# Machine-learning estimates for possibly hypothetical materials (not calculations)

We ran ML-r²SCAN+rVV10 on RuO₂(110)/monolayer α-In₂Se₃ (octahedral In down) and found that its work per unit area to rigidly separate the interface is 0.48 J m-2.

We ran ML-r2SCAN meta-GGA on a (102)-oriented surface of Y₂MnAg in P4/mmm and found that its vacuum work function is 3.33 eV.